Neural-network predictions for materials that may not exist:

[ML-HSE06] CaIn2O4 in I41/a, N on O's site (remark: further charges may be stable): ε(1-/0) − E_v = 2.1 eV